Machine-learning estimates, not calculations

We ran estimated HSE06 on a Se_O substitution next to interstitial Cr in monoclinic HfO2 and found that its complex binding energy for total charge +2 is 0.56 eV.
When a complex of substitutional Li on the Al site and one Si atom in place of a host Al atom at nearest-neighbour separation in corundum (Al2O3) is calculated with ML-predicted HSE06, the stabilization energy of the pair in Li_Al(-2) + Si_Al(-1) → Li_Al–Si_Al(-3) is -0.32 eV.
When the F_O-W_Ga complex in β-Ga2O3 is calculated with ML-estimated HSE06, the neutral complex dissociation energy is 0.08 eV.
We ran ML-predicted HSE06 on silver at a silicon site next to carbon at a nitrogen site in β-Si3N4 [P63/m] and found that its binding energy (positive if they attract) (Ag_Si(-2) + C_N(-1) → Ag_Si–C_N(-3)) is -0.36 eV.
We ran ML-estimated HSE06 on the nearest-neighbour pair of Sr on the Ga sublattice and the C-on-As substitution in In0.5Ga0.5As, with In and Ga in alternate (001) planes (the real alloy is mostly random) and found that its complex binding energy with E_F at the valence band's top is 0.68 eV.
We ran estimated HSE06 on a nearest-neighbor pair of N substituting for O and C in place of one O atom in hexagonal La2O3 [P-3m1] and found that its binding energy (positive if they attract) (Fermi level at mid-gap) is 2.56 eV.
When gallium substituting for tin next to an extra, interstitial chromium atom in litharge-type SnO is calculated with ML-predicted HSE06, the neutral binding energy is 1.23 eV.
We ran surrogate HSE06 on a complex of Ga replacing a Zr atom and Te on the O site in Hf0.5Zr0.5O2 in hafnia's polar orthorhombic form, with Hf and Zr in alternate (001) planes and found that its energy lowering upon pairing, Ga_Zr(-1) + Te_O(+2) → Ga_Zr–Te_O(+1) is 1.8 eV.
We ran estimated HSE06 on B replacing a Hf atom paired with a Na_i interstitial in hafnon (HfSiO4) and found that its pair binding energy at total charge +1 is 1.39 eV.
We ran ML-HSE06 on a complex of scandium on the germanium site and a F_i interstitial in rutile GeO2 and found that its binding energy (positive if they attract) (Sc_Ge(0) + F_i(+1) → Sc_Ge–F_i(+1)) is 1.15 eV.
When Cl on C's site next to interstitial Cr in 4H-SiC is calculated with ML-estimated HSE06, the binding energy of the complex formed via Cl_C(0) + Cr_i(0) → Cl_C–Cr_i(0) is 1.58 eV.
We ran ML-predicted HSE06 on substitutional Ga on the Si site directly beside Zn substituting for Si in α-quartz SiO2 [P3221] and found that its fixed-charge binding energy for Ga_Si(0) + Zn_Si(0) → Ga_Si–Zn_Si(0) is 1.29 eV.
We ran surrogate HSE06 on Cu on the Zr sublattice paired with substitutional La on the Zr site at nearest-neighbour distance in monoclinic ZrO2 and found that its binding energy (positive if they attract) (Fermi level at the host's own trapped hole's level) is 0.97 eV.
We ran surrogate HSE06 on the nearest-neighbour configuration of Hf at a site normally held by Zn and interstitial F in wurtzite ZnO [P63mc] and found that its binding energy with the Fermi level at the valence band's top is 0.39 eV.
We ran ML-HSE06 on Re on Al's site next to Sr on Al's site in B3 AlAs and found that its binding energy at E_F = the conduction band's bottom is -0.02 eV.
When an extra, interstitial O atom beside a Cl_i interstitial in bixbyite In2O3 is calculated with ML-estimated HSE06, the binding energy (positive if they attract) (Fermi level at mid-gap) is 0.31 eV.
When B on Si's site next to interstitial Fe in zinc-blende SiGe [F-43m] (an ordered alloy) is calculated with surrogate HSE06, the binding energy (positive if they attract) (B_Si(-1) + Fe_i(0) → B_Si–Fe_i(-1)) is 0.09 eV.
We ran ML-HSE06 on the H_i defect paired with Sr on the Mg sublattice at nearest-neighbour distance in rock-salt MgO and found that its fixed-charge binding energy for Sr_Mg(0) + H_i(+1) → Sr_Mg–H_i(+1) is 0.21 eV.
When a Cr_i interstitial beside interstitial Cr in wurtzite AlN is calculated with ML-HSE06, the fixed-charge binding energy (q = -1) is 1.3 eV.
When a complex of barium at a titanium site and magnesium substituting for titanium in anatase TiO2 [I41/amd] is calculated with ML-HSE06, the binding energy in the neutral charge state is 1.13 eV.
When a complex of manganese substituting for gallium and sulfur replacing a nitrogen atom in wurtzite GaN [P63mc] is calculated with surrogate HSE06, the pair binding energy for a Fermi level at the conduction band's bottom is 0.85 eV.
When the 1NN complex of S on the P sublattice with Sc occupying one Ga site in zinc-blende GaP is calculated with ML-predicted HSE06, the binding energy associated with S_P(+1) + Sc_Ga(0) → S_P–Sc_Ga(+1) is 0.24 eV.
When Ba on Be's site next to Se on O's site in wurtzite BeO [P63mc] is calculated with ML-estimated HSE06, the binding energy for Ba_Be(0) + Se_O(0) → Ba_Be–Se_O(0) is 0.69 eV.
We ran ML-predicted HSE06 on the 1NN complex of a vacancy on the O sublattice with Sr on the In sublattice in crystalline InGaZnO4, with Ga and Zn ordered in rows and found that its neutral binding energy is 2.55 eV.
When a complex of one In atom in place of a host Ga atom and Ca on the Ga sublattice at nearest-neighbour separation in zinc-blende GaAs [F-43m] is calculated with ML-HSE06, the binding energy of the complex formed via Ca_Ga(-1) + In_Ga(0) → Ca_Ga–In_Ga(-1) is -0.05 eV.
When a vacancy on the S sublattice with a single Re atom replacing Zn as its nearest neighbour in zinc-blende ZnS is calculated with ML-estimated HSE06, the binding energy, neutral complex from neutral partners is 1.11 eV.
When a complex of substitutional B on the W sublattice and substitutional I on the S sublattice in 2H-WS2 [P63/mmc] is calculated with surrogate HSE06, the binding energy at E_F = the valence band's top is 0.96 eV.
We ran ML-HSE06 on a single Ti atom replacing Ga as a nearest neighbour of Al occupying one Ga site in zinc-blende GaSb and found that its binding energy for all-neutral constituents is -0.01 eV.